Machine-learning estimates, not calculations

## Co(0001) on Zr-ended CaZrO3(010) (orthorhombic perovskite structure)
ML-r2SCAN+rVV10 results
remark: this method failed a lab check: a work of adhesion's change between two substrates
interface separation energy: 1.5 J/m^2

## P42/mcm AgTaF6(001) on Pmc21 AlGaN2(010) [wurtzite (10-10)]
ML-r2SCAN+rVV10 results
work of separation per unit area: 1.06 J/m^2

## P42/n Zr3Ge(100) on I4/mmm Sr4As2O(001)
ML-r2SCAN+rVV10 results
remark: this method failed a lab check: work of separation
work of separation per unit area: 1.4 J/m^2

## Immm V3B4(001) on Fm-3m Cu(110)
ML-r2SCAN+rVV10 results
work of separation per unit area: 3.93 J/m^2

## CuAl$_{2}$(101) grown on InBi(001)
ML-r2SCAN+rVV10 results
work of separation per unit area: 0.85 J/m^2

## Si$_{2}$N$_{2}$O(110) grown on PdF$_{4}$(010)
ML-r2SCAN+rVV10 results
work of separation per unit area: 2.92 J/m^2

## SrMg(110) grown on Ta(100)
ML-r2SCAN+rVV10 results
work of separation per unit area: 2 J/m^2

## CuAl$_{2}$(110) grown on CaGa$_{2}$As$_{2}$(10-14)
ML-r2SCAN+rVV10 results
remark: this method failed a lab check: work of separation
work of separation per unit area: 1.35 J/m^2

## NiSb$_{2}$(101) grown on Ru(0001)
ML-r2SCAN+rVV10 results
work of separation per unit area: 2.71 J/m^2

## Mo$_{2}$GaC(0001) grown on TaMoN(001)
ML-r2SCAN+rVV10 results
work of separation per unit area: 3.03 J/m^2

## SnTe(111) grown on hexagonal CdSe(0001)B
ML-r2SCAN+rVV10 results
work of separation per unit area: 0.78 J/m^2

## Nb$_{3}$S$_{4}$(10-10) grown on LaCd(110)
ML-r2SCAN+rVV10 results
work of separation per unit area: 1.84 J/m^2

## I-4 Ni3P(100) on Pm-3m AuZn(100)
ML-r2SCAN+rVV10 results
work of separation per unit area: 3.29 J/m^2

## Li$_{3}$PO$_{4}$(100) grown on RuP$_{2}$(010)
ML-r2SCAN+rVV10 results
work of separation per unit area: 0.77 J/m^2

## BaTe(100) grown on MoSe$_{2}$(0001)
ML-r2SCAN+rVV10 results
work of separation per unit area: 0.32 J/m^2

## tetragonal YSi$_{2}$(001) grown on ScPt(110)
ML-r2SCAN+rVV10 results
work of separation per unit area: 2.35 J/m^2

## NaCl(110) grown on Ca$_{3}$WO$_{6}$(10-1)
ML-r2SCAN+rVV10 results
work of separation per unit area: 1.09 J/m^2

## F-43m InAs(111)A on P63/mmc BN(0001)
ML-r2SCAN+rVV10 results
work of separation per unit area: 0.35 J/m^2

## In(001) grown on Te$_{2}$SO$_{7}$(110)
ML-r2SCAN+rVV10 results
remark: this method failed a lab check: work of separation
work of separation per unit area: 0.52 J/m^2

## Ni$_{3}$P(101) grown on CuInS$_{2}$(110)
ML-r2SCAN+rVV10 results
remark: this method failed a lab check: work of separation
work of separation per unit area: 1.52 J/m^2

## Li(100) grown on ZrPtGe(001)
ML-r2SCAN+rVV10 results
work of separation per unit area: 2.39 J/m^2

## NdS(100) grown on Ag(100)
ML-r2SCAN+rVV10 results
work of separation per unit area: 1.29 J/m^2

## Mo$_{2}$N(001) grown on MnSb(10-10)
ML-r2SCAN+rVV10 results
work of separation per unit area: 2.2 J/m^2

## PdGa(100) grown on LaPd$_{3}$(100)
ML-r2SCAN+rVV10 results
work of separation per unit area: 2.87 J/m^2